Estimates for ideal, clean interfaces

{"compound": "Pt2Ge (10-10)/TiS3 (001) junction", "method": "estimated r2SCAN+rVV10", "remark": "this method failed a lab check: work of separation", "work of separation [J/m²]": 0.81}
{"compound": "Mo2C (101)/Zr3AlN (001) junction", "method": "estimated r2SCAN+rVV10", "work of separation [J/m²]": 4.1}
{"compound": "P4132 Ta3Al2C(100) on I4/mmm Ca4As2O(001)", "method": "estimated r2SCAN+rVV10", "remark": "this method failed a lab check: work of separation", "work of separation [J/m²]": 1.58}
{"compound": "CsPbCl3 (100)/Na2S (111) junction", "method": "estimated r2SCAN+rVV10", "work of separation [J/m²]": 0.46}
{"compound": "MoP (10-11)/Hf2Ge (101) junction", "method": "estimated r2SCAN+rVV10", "work of separation [J/m²]": 3.79}
{"compound": "Fm-3m LaTe(100) on R-3m Ba2PCl(10-14)", "method": "estimated r2SCAN+rVV10", "remark": "this method failed a lab check: work of separation", "work of separation [J/m²]": 1.02}
{"compound": "HfSiS (001)/KI (100) junction", "method": "estimated r2SCAN+rVV10", "remark": "this method failed a lab check: work of separation", "work of separation [J/m²]": 0.27}
{"compound": "Fm-3m Ag(111) on P-3m1 TiS2(0001)", "method": "estimated r2SCAN+rVV10", "remark": "this method failed a lab check: work of separation", "work of separation [J/m²]": 1.18}
{"compound": "Yb (111)/Sc3InN (111) junction", "method": "estimated r2SCAN+rVV10", "work of separation [J/m²]": 2.22}
{"compound": "Fe (110)/CuInSe2 (110) junction", "method": "estimated r2SCAN+rVV10", "remark": "this method failed a lab check: work of separation", "work of separation [J/m²]": 1.86}
{"compound": "P63/mmc Cd(0001) on P63/mmc Ru(10-11)", "method": "estimated r2SCAN+rVV10", "work of separation [J/m²]": 2.88}
{"compound": "P42/mnm SnO2(100) on Fm-3m PbTe(100)", "method": "estimated r2SCAN+rVV10", "work of separation [J/m²]": 0.45}
{"compound": "LiTl (110)/GaAs (100) junction", "method": "estimated r2SCAN+rVV10", "remark": "this method failed a lab check: work of separation", "work of separation [J/m²]": 1.04}
{"compound": "rhombohedral LaAlO3 (10-14)/BiFeO3 (11-20) junction", "method": "estimated r2SCAN+rVV10", "work of separation [J/m²]": 3.2}
{"compound": "TbAs (100)/Mo2B (001) junction", "method": "estimated r2SCAN+rVV10", "work of separation [J/m²]": 3.07}
{"compound": "Pm-3m YAg(111) on Pm-3m NdB6(111)", "method": "estimated r2SCAN+rVV10", "work of separation [J/m²]": 2.05}
{"compound": "P63/mmc Ti2GaC(0001) on Fm-3m NiSi2(110)", "method": "estimated r2SCAN+rVV10", "work of separation [J/m²]": 4.35}
{"compound": "Pm-3m ScPt(111) on I222 Ag2BaSnSe4(010)", "method": "estimated r2SCAN+rVV10", "remark": "this method failed a lab check: work of separation", "work of separation [J/m²]": 1.89}
{"compound": "P4/mbm Ta3B2(100) on P63/mcm Y5Ge3(10-10)", "method": "estimated r2SCAN+rVV10", "work of separation [J/m²]": 3.28}
{"compound": "Fd-3m LaMg2(111) on I4/mcm CuAl2(110)", "method": "estimated r2SCAN+rVV10", "work of separation [J/m²]": 2.28}
{"compound": "Pt (110)/La2O2Te (103) junction", "method": "estimated r2SCAN+rVV10", "remark": "this method failed a lab check: work of separation", "work of separation [J/m²]": 2.07}
{"compound": "Sr4P2O (001)/Si (111) junction", "method": "estimated r2SCAN+rVV10", "work of separation [J/m²]": 1.3}
{"compound": "VTc (110)/Zr2Ni (101) junction", "method": "estimated r2SCAN+rVV10", "work of separation [J/m²]": 4.16}
{"compound": "Sc5Si3 (0001)/YSF (0001) junction", "method": "estimated r2SCAN+rVV10", "remark": "this method failed a lab check: work of separation", "work of separation [J/m²]": 1.6}